Surrogate-model predictions

formula & method & remark & work of separation [J/m²] \\
\hline
C2/m NbAs2(001) on P6/mmm ZrB2(0001) & ML-estimated r2SCAN+rVV10 & - & 3.9 \\
Pt (111) (Fm-3m) on TaSb₂ (001) (C2/m) & ML-estimated r2SCAN+rVV10 & - & 4.5 \\
Mg₂Ge (110) (Fm-3m) on Ca₄Sb₂O (001) (I4/mmm) & ML-estimated r2SCAN+rVV10 & - & 0.6 \\
YSi (111) (Cmcm) on K₂Te (110) (Fm-3m) & ML-estimated r2SCAN+rVV10 & this method failed a lab check: work of separation & 0.6 \\
I4/mcm CuAl2(101) on Fm-3m HgF2(100) & ML-estimated r2SCAN+rVV10 & this method failed a lab check: work of separation & 3.4 \\
PbI₂ (0001) (P6₃mc) on Sr₃Ti₂O₇ (001) (I4/mmm) & ML-estimated r2SCAN+rVV10 & - & 0.3 \\
ScAl₃ (110) (Pm-3m) on BaTiO₃ (010) (Amm2) & ML-estimated r2SCAN+rVV10 & this method failed a lab check: work of separation & 1.9 \\
Im-3m Li(100) on Fm-3m Ar(100) & ML-estimated r2SCAN+rVV10 & this method failed a lab check: work of separation & 0.1 \\
Ta₂C (01-11) (P-3m1) on BaTe₂ (101) (I4/mcm) & ML-estimated r2SCAN+rVV10 & this method failed a lab check: work of separation & 2.2 \\
Ni₂Si (100) (Pnma) on LaRu₂ (110) (Fd-3m) & ML-estimated r2SCAN+rVV10 & - & 4.2 \\
P63/mmc Mg(0001) on Fm-3m Na2S(110) & ML-estimated r2SCAN+rVV10 & this method failed a lab check: work of separation & 0.5 \\
Ti₂C (111) (Fd-3m) on TiC (100) (Fm-3m) & ML-estimated r2SCAN+rVV10 & - & 4.3 \\
Mo₃Ge (100) (Pm-3n) on Bi₂MgO₆ (100) (P4₂/mnm) & ML-estimated r2SCAN+rVV10 & this method failed a lab check: work of separation & 5.1 \\
Ni₃S₂ (10-11) (R32) on Th (100) (Fm-3m) & ML-estimated r2SCAN+rVV10 & - & 3 \\
Ce (111)/O-terminated PdCoO₂ (0001) interface & ML-estimated r2SCAN+rVV10 & this method has passed no lab check, and failed one on pairs that react & 5.2 \\
Fm-3m Cu(110) on P-62m Pd2Si(11-21) & ML-estimated r2SCAN+rVV10 & - & 2.9 \\